Estimates for ideal, clean interfaces

ML-estimated r²SCAN+rVV10 run on film of tetragonal NbAs (101) on defect chalcopyrite ZnAl2Te4 (100) (remark: this method failed a lab check: work of separation) finished: W_sep = 1.39 J/m²
ML-estimated r²SCAN+rVV10 run on film of B2 HoMg (100) on hexagonal ZnO (10-10) (remark: this method failed a lab check: work of separation) finished: W_sep = 3.04 J/m²